Estimates, from a fitted model

For each compound: ML-estimated volume per atom [Å³ per atom]; ML-estimated volume modulus [GPa]; ML-estimated melting temperature T_m [K]; ML-estimated thermal conductivity [W/(m K)]
Ag0.94Na0.06GaS2: 21.4, 63, 1200, 1.00
Y3InS6 (space group Cmc21): 23.2, 72, 1600, 1.72
Ba5In4Sn3Ge3O23: 14.71, 109, 1800, 2.42
CdTl2H12S2O14: 11.32, 23.8, 590, 0.75
Pr3TiP5: 20.8, 87, 1900, 8.7
KInCl4: 30.0, 12.7, 650, 1.08
Y2TeO2: 19.02, 88, 2300, 5.01
AgAsO2: 14.91, 40.2, 810, 1.17
CaSc2Si2O8 (space group P-1): 11.73, 131, 1900, 3.61
YPt2B: 15.86, 175, 1800, 3.10
K2Zr3SF12: 15.13, 45.5, 1000, 1.53
Eu7Zn (space group Fm-3m): 43.0, 13.6, 960, 1.18
YC4NO9: 15.73, 35.4, 800, 3.37
BaAl4Nb2O12: 11.82, 136, 1900, 2.18
SbInPO (space group R-3m): 21.1, 54, 1100, 5.0
Pr4Ge2S3O7 (space group I41/amd): 16.57, 102, 1800, 2.30
CaAlGeCl (space group P4/nmm): 23.5, 46.3, 1100, 3.19
Ba3LiRuO6: 15.29, 90, 1700, 1.44
Ba6Ca3As2P4: 32.7, 36.5, 1500, 1.00
AuH5C3OClN: 11.96, 13.6, 470, 1.28
K2V15S19: 17.18, 72, 1700, 2.70
BaLi2Cu(PO4)2: 12.16, 62, 1400, 2.41
CaDyAsO5: 13.44, 104, 1800, 2.64
CoBr4O11 (space group P-1): 15.07, 25.1, 530, 1.99
GeSeO: 21.7, 24.1, 970, 4.34
Mn2Tl2Sb12O23: 16.62, 43.6, 1000, 1.38
CeLuSi: 25.9, 58, 1900, 3.50
Sr3Si4W6O23: 12.77, 108, 1700, 3.88
LaB5S11Br: 22.2, 24.3, 900, 1.87
NaBiSCl2O4: 18.21, 30.9, 790, 0.88
Cs3F3MoO3: 21.5, 25.7, 910, 0.72
ordered In0.5Al0.5Fe: 14.77, 117, 1300, 9.7